Estimated by a model fitted to DFT

Formula & Method & Remark & Result \\
\hline
Rh(111)/Pd2Si(11−21) (Fe2P structure) interface & ML-predicted r²SCAN+rVV10 & this method has passed no lab check, and failed one on pairs that react & work of separation (WoS) 4.14 J/m^2 \\
Pt3Te4(0001) on hexagonal YSi2(10-10) & ML-predicted r²SCAN+rVV10 & - & work of interfacial separation 0.57 J/m^2 \\
P-6m2 GaSe(0001) on R-3m RbLuSe2(10-14) & ML-predicted r²SCAN+rVV10 & - & work of interfacial separation 0.27 J/m^2 \\
Ir(001)/V2C(111) (ζ-Fe2N structure) interface & ML-predicted r²SCAN+rVV10 & this method has passed no lab check, and failed one on pairs that react & work of separation (WoS) 5.18 J/m^2 \\
Os(0001) on Co2Si(100) & ML-predicted r²SCAN+rVV10 & - & work of interfacial separation 5.08 J/m^2 \\
P-6m2 TaN(10-10) on P63/mmc Tm(10-10) & ML-predicted r²SCAN+rVV10 & - & work of interfacial separation 3.42 J/m^2 \\
Dy(0001) on YGe(010) & ML-predicted r²SCAN+rVV10 & - & work of interfacial separation 2.28 J/m^2 \\
Ti2GaN(10-10) on TaC(100) & ML-predicted r²SCAN+rVV10 & - & work of interfacial separation 1.46 J/m^2 \\
HfIr3(110) on AlF3(10-14) & ML-predicted r²SCAN+rVV10 & this method failed a lab check: work of separation & work of interfacial separation 1.09 J/m^2 \\
OsP2(101) on BaZrO3(100) & ML-predicted r²SCAN+rVV10 & - & work of interfacial separation 1.55 J/m^2 \\
WP2(021) on Mg(10-11) & ML-predicted r²SCAN+rVV10 & - & work of interfacial separation 1.95 J/m^2 \\
I4/mmm HfH2(112) on Fd-3m TiW(100) [bcc (100)] & ML-predicted r²SCAN+rVV10 & - & work of interfacial separation 3.72 J/m^2 \\